Machine-learned estimates follow: all values approximate what the named method would give, and none is a calculation or measurement. Some random noise has been added.

ML-predicted r2SCAN+rVV10 puts the interfacial work of separation (both surfaces relaxed, impurity retained by the one that binds it more strongly) for Ni(111) deposited over 4.3 atoms/nm² of H on Ta-ended TaN(0001) (ε-TaN type) (remark: this method has passed no lab check, and failed one on pairs that react) at about 4.24 J/m^2.
The short answer is that the ML-predicted HSE06 binding energy of the complex (neutral pair from neutral constituents, energy released on pairing) for a complex of a vanadium interstitial and a substitutional manganese impurity at the indium site in ZB InP is about 1.7 eV.
The ML-predicted r2SCAN+rVV10 value of the separation energy per unit area (after relaxation, impurity kept on the side that minimizes the energy) for the Tl(0001)/rock salt-type ZrC(001) boundary decorated with Mn at an areal density of 5.8 nm^-2 (remark: this method has passed no lab check, and failed one on pairs that react) is 1.9 J/m^2.
Within ML-predicted r2SCAN, the interfacial work of separation (both surfaces relaxed, impurity retained by the one that binds it more strongly) for a film of Nb(110) on orthorhombic perovskite-type LaScO3(010) with H at 0.44 monolayer coverage at the interface (remark: not checked against measurements) comes to about 1.5 J/m^2.
Estimated relaxed work of separation (impurity left on the energetically preferred surface) for the interface between Ca(111) and aluminium diboride-type ScB2(10-11) containing 1.44 ML of S (remark: not checked against measurements) (ML-predicted r2SCAN): 0.9 J/m^2.
If you need the E_b (neutral pair from neutral constituents, positive = bound) for a fluorine interstitial defect neighboring a vanadium interstitial defect in cubic ZnS, ML-predicted HSE06 gives 3.9 eV.
Checked the ML-predicted r2SCAN relaxed separation work (lower of the values for leaving the impurity on the film or on the substrate) for the In(101)/HfO2(101) (tetragonal zirconia type) interface after the addition of an amount of Ti equivalent to 1.17 ML (remark: not checked against measurements) and got 2.4 J/m^2.
For the pair binding energy for neutral defects (energy cost of separating the pair) of the C_O–In_Al center in θ-aluminium oxide, ML-predicted HSE06 yields -0.1 eV.
The ML-predicted r2SCAN interface segregation energy for an interstitial vanadium atom at an interface site in the Er3Si5/Si(110) stack (remark: an idealized interface) is -2.1 eV.
Evaluating the relaxed work of separation (cost per unit area of detaching the film, with the impurity on the more favourable face) for TiAl(101) on rock salt-type CaO(001) with 1.5e14 Cl atoms per square centimetre between them (remark: this method failed a lab check: a work of adhesion's change between two substrates) with ML-predicted r2SCAN+rVV10 gives 0.3 J/m^2.
The ML-predicted r2SCAN prediction for the interface segregation energy of substitutional Se on the Si site where Yb meets Si(111) (remark: an idealized interface) is about -1.7 eV.
For the dopant segregation energy for a single Se atom replacing Si at the interface that SiGe(100) forms with NbIr (relaxed from COD 2310164) (remark: an idealized interface), the ML-predicted r2SCAN value is -1.63 eV.
System: one H atom in an interstitial position at the interface of Si(100) with an overlayer of Pt2Ge (remark: an idealized interface); functional: ML-predicted r2SCAN; interfacial segregation energy (energy at the preferred interface site, taking the semiconductor interior as zero): about -0.9 eV.
Note on RuAl(110) in contact with β-YF3-type YF3(111) across an interface containing 6.7 B atoms per square nanometre (remark: this method failed a lab check: a work of adhesion's change between two substrates): work of adhesion (energy per area to part the interface into relaxed surfaces, leaving the impurity where the energy is lower) with ML-predicted r2SCAN+rVV10 is 0.5 J/m^2.
Density functional theory with ML-predicted HSE06 puts the binding energy for neutral pair from neutral constituents (isolated defects minus complex) for the Pt–Y complex (Pt_{Al}–Y_{Al}) in corundum (alumina) at 0.88 eV.
The ML-predicted r2SCAN prediction for the relaxed work of separation (cost per unit area of detaching the film, with the impurity on the more favourable face) of the Pd(001)-on-lithiophosphate-type Li3PO4(010) interface carrying S at 3.4 atoms per nm² (remark: not checked against measurements) is about 0.08 J/m^2.
